# Approximate values from a learned model for known or invented materials (not first-principles results)

ML-r2SCAN predicts that Bi2Si3O9 (P6_3/m, hexagonal) has a reflectivity below the band gap of 0.087.
ML-r2SCAN predicts that the yttrium lutetium tin sulfide Y9Lu2Sn3S8 (P2, monoclinic) has an average interband ε₂ between 800 and 2500 nm of 15.2.